These calculated values have been blurred a little, so none is exact

zinc-blende InP in F-43m, Cd on In's site next to Se on P's site; approximate HSE06; E_b for neutral defects (positive if bound) 2.05 eV
hexagonal La2O3 in P-3m1, Y on La's site next to Zr on La's site; approximate HSE06; E_b for Y_La⁰ + Zr_La⁻ -> (Y_La-Zr_La)⁻ (positive if bound) 0.67 eV